These calculated values have been blurred a little, so none is exact.

The value we adopt for the approximate r²SCAN+rVV10 work of separation of hexagonal indium nitride (0001)A on top of hexagonal cadmium sulfide (10-10) is 1.3 J/m².
The entry for Mg in place of Ge or Si at the interface of Si0.5Ge0.5 on Ge(001) (1.55×10¹⁴ per cm²) (remark: the alloy is an ordered stand-in) records the approximate r2SCAN meta-GGA segregation energy (from the interior of Ge) as about 0.03 eV.
Method: approximate LDA (VASP, on a learned potential's structure, mesh ang: 32); property: segregation energy per defect; structure: a Σ13(134) grain boundary in Mo with vacancies at both the loose site and the tight site; value: -2.65 eV.
Using approximate HSE06 + spin-orbit coupling, we find that the hole barrier from the first layer into the second for the indium phosphide/In0.625Al0.375As0.875P0.125 heterojunction, pseudomorphic on InP(001) is -0.3 eV.
Question: For S incorporated on the N sublattice at the In0.25Ga0.75N-on-GaN(0001) interface (areal density 0.95 × 10¹⁴ cm⁻²), what is the segregation energy (from the interior of In0.25Ga0.75N) in approximate r2SCAN meta-GGA? Answer: about -0.25 eV.
For a system consisting of diffusion of Ge-site Ga via Ge vacancies in diamond-cubic Ge (Fd-3m, cubic, q=-2, unpaired electrons: 1) (remark: The final single points moved r2SCAN's barrier by -0.14 eV, so it depends on the k-points, or on which electronic state a run finds; At the lowest form or the saddle a carrier is only weakly bound, and spreads over much of the supercell; The program warned of excitonic_instability at the lowest form or on the highest hop, so an electronic state may not be the lowest), the approximate HSE06 hybrid DFT top of the highest hop in which the guest moves is about 0.09 eV.
Density functional theory with approximate HSE06 hybrid DFT puts the metastable transition level above valence band (0/-1) for La on Hf's site next to Sc on Hf's site in HfO2 (Pca21) (remark: the host may rearrange around La_Hf–Sc_Hf(0)) at about 1.31 eV.
For the indium monoselenide/mercuric iodide vdW heterojunction (remark: this method failed a lab check: barrier for holes), the approximate r²SCAN+rVV10 with HSE06 band edges hole barrier from the lower sheet into the upper is about 0.3 eV.
Note that the approximate HSE06 hybrid DFT migration barrier (in all three dimensions) for Ca migration by the vacancy mechanism in GaP (F-43m, zinc-blende, on Ga's site, paired with a vacancy of Ga, charge -4) (remark: The guest and the vacancy have formal charges of one sign, so they may repel, and be kept together only by the definition; The r2SCAN search in 216 sites also met a path whose top is at only about 1.9 eV) is about 2.3 eV.
